Neural-network predictions for known or invented materials (not simulated directly)

## Sc7Ta7Ga3Cu3N4 [P4/mmm]
ML-DFT (r2SCAN) results
400–700 nm absorption cross section per volume of a sphere in water in the small-particle limit: 15.1 μm²/μm³

## ZrMn2Sn4Ge2 [Fm-3m]
ML-DFT (r2SCAN) results
400–700 nm absorption cross section per volume of a sphere in water in the small-particle limit: 11.6 μm²/μm³

## Hf2Mo3Sc4 [Fmmm]
ML-DFT (r2SCAN) results
400–700 nm absorption cross section per volume of a sphere in water in the small-particle limit: 13.3 μm²/μm³

## Ca2Ta3CuSiPd [Pmm2]
ML-DFT (r2SCAN) results
400–700 nm absorption cross section per volume of a sphere in water in the small-particle limit: 15.7 μm²/μm³

## W24Mo7Ge [Fm-3m]
ML-DFT (r2SCAN) results
400–700 nm absorption cross section per volume of a sphere in water in the small-particle limit: 9.2 μm²/μm³

## La7Ce3Ni3Pt3N7 [P312]
ML-DFT (r2SCAN) results
400–700 nm absorption cross section per volume of a sphere in water in the small-particle limit: 16.7 μm²/μm³

## V2RuSi [Ama2]
ML-DFT (r2SCAN) results
400–700 nm absorption cross section per volume of a sphere in water in the small-particle limit: 9.4 μm²/μm³

## Ca2MgAu3 [P63/mmc]
ML-DFT (r2SCAN) results
400–700 nm absorption cross section per volume of a sphere in water in the small-particle limit: 33.3 μm²/μm³

## TiNi6Pt6 [Immm]
ML-DFT (r2SCAN) results
400–700 nm absorption cross section per volume of a sphere in water in the small-particle limit: 11.8 μm²/μm³

## Al4Ru2Rh [R-3m]
ML-DFT (r2SCAN) results
400–700 nm absorption cross section per volume of a sphere in water in the small-particle limit: 20.2 μm²/μm³

## LaRh2 [I41/amd]
ML-DFT (r2SCAN) results
400–700 nm absorption cross section per volume of a sphere in water in the small-particle limit: 12.5 μm²/μm³

## NbPt2Cu [P4/mmm]
ML-DFT (r2SCAN) results
400–700 nm absorption cross section per volume of a sphere in water in the small-particle limit: 11.3 μm²/μm³

## CaCd2BiSb [P3m1]
ML-r2SCAN+rVV10 results
400–700 nm absorption cross section per volume of a sphere in water in the small-particle limit: 6.58 μm²/μm³

## SrNiCuSi [P3m1]
ML-DFT (r2SCAN) results
400–700 nm absorption cross section per volume of a sphere in water in the small-particle limit: 30.4 μm²/μm³

## YZrSn2Pd2 [I-4m2]
ML-DFT (r2SCAN) results
400–700 nm absorption cross section per volume of a sphere in water in the small-particle limit: 11.9 μm²/μm³

## La2Pd2Mg3 [C2/m]
ML-DFT (r2SCAN) results
400–700 nm absorption cross section per volume of a sphere in water in the small-particle limit: 24.3 μm²/μm³

## AlZr7N8 [P1]
ML-DFT (r2SCAN) results
400–700 nm absorption cross section per volume of a sphere in water in the small-particle limit: 47.5 μm²/μm³

## CaLaPd4Zn2 [P-6m2]
ML-DFT (r2SCAN) results
400–700 nm absorption cross section per volume of a sphere in water in the small-particle limit: 24.0 μm²/μm³

## Pt9CuSn2 [P4/mmm]
ML-DFT (r2SCAN) results
400–700 nm absorption cross section per volume of a sphere in water in the small-particle limit: 11.6 μm²/μm³

## NiSn2S4 [Fd-3m]
ML-DFT (r2SCAN) results
400–700 nm absorption cross section per volume of a sphere in water in the small-particle limit: 9.8 μm²/μm³

## Mg2HfSn [P4/mmm]
ML-DFT (r2SCAN) results
400–700 nm absorption cross section per volume of a sphere in water in the small-particle limit: 14.8 μm²/μm³

## Au3Ir3Ge7 [Amm2]
ML-DFT (r2SCAN) results
400–700 nm absorption cross section per volume of a sphere in water in the small-particle limit: 11.2 μm²/μm³

## V5W4 [Immm]
ML-DFT (r2SCAN) results
400–700 nm absorption cross section per volume of a sphere in water in the small-particle limit: 10.9 μm²/μm³

## BaNiRhGaSb [P4/nmm]
ML-DFT (r2SCAN) results
400–700 nm absorption cross section per volume of a sphere in water in the small-particle limit: 24.3 μm²/μm³

## Hf2PdGa2 [P4/mbm]
ML-DFT (r2SCAN) results
400–700 nm absorption cross section per volume of a sphere in water in the small-particle limit: 12.9 μm²/μm³

## Mn2Co2CuMo2Ir [Imm2]
ML-DFT (r2SCAN) results
400–700 nm absorption cross section per volume of a sphere in water in the small-particle limit: 8.41 μm²/μm³

## V3WCr [C2/m]
ML-DFT (r2SCAN) results
400–700 nm absorption cross section per volume of a sphere in water in the small-particle limit: 10.1 μm²/μm³

## Y2Rh5ZnMg2 [P-3m1]
ML-DFT (r2SCAN) results
400–700 nm absorption cross section per volume of a sphere in water in the small-particle limit: 21.5 μm²/μm³

## KPt5Sn2 [Immm]
ML-DFT (r2SCAN) results
400–700 nm absorption cross section per volume of a sphere in water in the small-particle limit: 18.2 μm²/μm³

## La2Pd5Au12 [R-3m]
ML-DFT (r2SCAN) results
400–700 nm absorption cross section per volume of a sphere in water in the small-particle limit: 18.5 μm²/μm³

## Pd6Al2B [Fm-3m]
ML-DFT (r2SCAN) results
400–700 nm absorption cross section per volume of a sphere in water in the small-particle limit: 18.4 μm²/μm³

## Mg2Au12Al5 [R-3m]
ML-DFT (r2SCAN) results
400–700 nm absorption cross section per volume of a sphere in water in the small-particle limit: 14.7 μm²/μm³